Surrogate-model predictions

Calculations on cubic aluminum arsenide (100) with a rhombohedral strontium cyanamide (01-12) overlayer with estimated r2SCAN+rVV10 yield a work of separation of 1.08 J m⁻².
Calculations on tetragonal strontium hydride chloride (001) with a cubic strontium sulfide (100) overlayer with estimated r2SCAN+rVV10 yield a work of separation of 0.63 J m⁻².
Calculations on L10 NbIr (101) with a cubic iridium (100) overlayer with estimated r2SCAN+rVV10 yield a work of separation of 5.64 J m⁻².
Calculations on tetragonal strontium molybdate (001) with a tetragonal yttrium disilicide (001) overlayer with estimated r2SCAN+rVV10 (remark: this method failed a lab check: work of separation) yield a work of separation of 0.53 J m⁻².
With estimated r2SCAN+rVV10, we obtain for cubic zinc sulfide (100) with a trigonal Sm$_{2}$O$_{2}$Se (01-11) overlayer a work of separation of 0.67 J m⁻².
Calculations on proustite silver thioarsenite (11-20) with a bcc molybdenum (110) overlayer with estimated r2SCAN+rVV10 (remark: this method failed a lab check: work of separation) yield a work of separation of 2.54 J m⁻².
Calculations on Pa-3 PtP2(110) on Pnma LaScO3(001) with estimated r2SCAN+rVV10 yield a work of separation of 1.45 J m⁻².
Calculations on P6/mmm TaB2(10-11) on Pm-3m TiRu(111) with estimated r2SCAN+rVV10 yield a work of separation of 3.92 J m⁻².
Calculations on silica (101) (I-42d) with a rhombohedral HgIn (01-12) overlayer with estimated r2SCAN+rVV10 (remark: this method failed a lab check: work of separation) yield a work of separation of 1.52 J m⁻².
With estimated r2SCAN+rVV10, we obtain for orthorhombic copper antimony disulfide (001) with a tetragonal tungsten disilicide (110) overlayer (remark: this method failed a lab check: work of separation) a work of separation of 1.37 J m⁻².
With estimated r2SCAN+rVV10, we obtain for P6/mmm YSi2(10-11) on Pnma Cs2S(100) (remark: this method failed a lab check: work of separation) a work of separation of 0.36 J m⁻².
Calculations on orthorhombic hafnium monosilicide (001) with a β′-TaRu (111) overlayer with estimated r2SCAN+rVV10 yield a work of separation of 3.72 J m⁻².
Calculations on tetragonal tetrapalladium sulfide (001) with a δ-NbN (100) overlayer with estimated r2SCAN+rVV10 yield a work of separation of 2.84 J m⁻².
Calculations on zinc-blende zinc telluride (111)A with a body-centered tetragonal indium (101) overlayer with estimated r2SCAN+rVV10 (remark: this method failed a lab check: work of separation) yield a work of separation of 0.51 J m⁻².
Calculations on cubic copper(I) chloride (110) with a bcc niobium (110) overlayer with estimated r2SCAN+rVV10 (remark: this method failed a lab check: work of separation) yield a work of separation of 2.36 J m⁻².
With estimated r2SCAN+rVV10, we obtain for anti-ThCr2Si2-type Gd$_{2}$BiO$_{2}$ (101) with a cubic LuMg (111) overlayer a work of separation of 2.43 J m⁻².